Surrogate-model predictions

estimated HSE06 run on beta-SiC, B_Si-Mn_i complex finished: energy gain upon B_Si(0) + Mn_i(+2) → B_Si–Mn_i(+2) = 2.71 eV
surrogate HSE06 run on monoclinic HfO2, complex of a C_Hf substitution and tantalum on the hafnium site finished: binding energy with pair and constituents neutral = 0.96 eV
surrogate HSE06 run on α-Al2O3, Li_Al substitutional defect directly beside the Fe-on-Al substitution finished: pair binding energy at total charge -2 = 0.26 eV
ML-HSE06 run on wurtzite GaN, interstitial Ga next to interstitial Ni finished: fixed-charge binding energy (q = +3) = 0.51 eV